Learned estimates of DFT results for known or invented materials (not first-principles results):

Compound, Space group, Functional, Remark, Result
"melt-quenched amorphous silicon lanthanum titanium oxide (La/(Si+La+Ti) = 0.42, Ti/(Si+La+Ti) = 0.13)", -, ML-r²SCAN, a learned potential made the glass, energy of formation per atom -3.33 eV/atom
TiOsFe6, P4/mmm, ML-HSE06, -, predicted energy gap 0.00 eV